Surrogate-model predictions

## cubic LaMg(110) covered by rhombohedral Ni₃C(01-12)
surrogate r2SCAN+rVV10 results
work of separation: 3.5 J/m²

## orthorhombic BaAg₂(011) covered by hexagonal Tm(10-10)
surrogate r2SCAN+rVV10 results
work of separation: 1.5 J/m²

## Fd-3m ScNi2(111) on P4/mmm CoPt(001)
surrogate r2SCAN+rVV10 results
work of separation: 4.4 J/m²

## inverse perovskite Ti₃AlN(110) covered by monoclinic TaSb₂(001)
surrogate r2SCAN+rVV10 results
work of separation: 3.6 J/m²

## orthorhombic Y₃GaO₆(110) covered by trigonal BaMg₂As₂(10-11)
surrogate r2SCAN+rVV10 results
work of separation: 1 J/m²

## Pa-3 MgTe2(100) on I4/mmm Sr4P2O(001)
surrogate r2SCAN+rVV10 results
work of separation: 1.5 J/m²

## P63/mmc NiSb(0001) on Fm-3m Ca(111)
surrogate r2SCAN+rVV10 results
work of separation: 2.8 J/m²

## KBr(110) covered by Pb(001)
surrogate r2SCAN+rVV10 results
remark: this method failed a lab check: a work of adhesion's change between two substrates
work of separation: 0.3 J/m²